Values estimated by a neural network for materials that may not exist (not simulated directly).

ML-r²SCAN predicts that trigonal Ga<sub>4</sub>ZnIn<sub>2</sub>Sb<sub>3</sub> (space group P3m1, No. 156) has a formation enthalpy of -0.03 eV/atom.
ML-r2SCAN with hybrid band edges predicts that Hf<sub>0.6</sub>B<sub>0.4</sub>O<sub>1.8</sub> on ML WS<sub>2</sub> (remark: a learned potential made the glass; this method failed a lab check) has a conduction band offset (insulator relative to the semiconductor) of 2.03 eV.
ML-DD-RSH-CAM gives Al<sub>Th</sub> in ekanite (Ca<sub>2</sub>ThSi<sub>8</sub>O<sub>20</sub>) (remark: further charges may be stable) a (0/+1) thermodynamic transition level above the valence band edge of 1.94 eV.
ML-r²SCAN predicts that monoclinic CuMg(SeO<sub>4</sub>)<sub>2</sub> (space group P2<sub>1</sub>/c, No. 14) (at 300 kelvin) has an isotope-pure lattice thermal conductivity (LTC) of 4.2 W/m-K.
ML-r2SCAN+U and HSE06 gives monoclinic Na<sub>2</sub>CuFeH<sub>7</sub> (space group C2/c, No. 15) a total (electronic + ionic) dielectric constant of 9.0.
ML-HSE gives Se<sub>P</sub> in monoclinic P<sub>2</sub>Se<sub>3</sub> (space group C2/m, No. 12) (remark: further charges may be stable) a (-1/0) thermodynamic transition level above the valence band edge of 0.67 eV.
ML-r2SCAN+rVV10 predicts that tetragonal ZrPS (111) (space group P4/nmm, No. 129) has an electron work function of 4.08 eV.
ML-r2SCAN+rVV10 with HSE06 band edges gives Fm-3m Co2MnAl(111) on F-43m CdTe(110) (remark: this method failed a lab check) a barrier height Φ<sub>Bn</sub> of 0.05 eV.
ML-r2SCAN+rVV10 with HSE06 band edges predicts that γ-LiAlO2-type LiAlO<sub>2</sub>(100) covered by In(101) has a barrier height Φ<sub>Bn</sub> of 2.12 eV.
ML-r²SCAN predicts that tetragonal TiNbAl<sub>2</sub> (114) (space group I4/mmm, No. 139) has an electron work function of 4.07 eV.
ML-r2SCAN+rVV10 gives a-Hf<sub>0.93</sub>Si<sub>0.07</sub>O<sub>0.615</sub>N<sub>0.923</sub> (remark: a learned potential made the glass) a density of 9.80 g/cm³.
ML-r²SCAN gives the Cr<sub>3</sub>Ga/GaAs(100) interface a γ<sub>int</sub> of 1.71 J/m^2.
ML-r2SCAN+U predicts that Ni3Te2SeO12 (space group Cm) (remark: without LO-TO splitting) has a top zone-centre optical mode of 891 cm^-1.
an ML model of a learned potential gives a-(Ga<sub>2</sub>O<sub>3</sub>)<sub>0.74</sub>(La<sub>2</sub>O<sub>3</sub>)<sub>0.26</sub> a density of 4.85 g/cm³.
ML-r²SCAN predicts that Mg4AuZn (space group I422) has a formation enthalpy of -0.27 eV/atom.
ML-r2SCANh predicts that neutral V<sub>S</sub> in monoclinic Ag<sub>2</sub>SnGeS<sub>4</sub> (space group Pc, No. 7) (S-rich growth conditions) has a defect formation energy of 1.56 eV.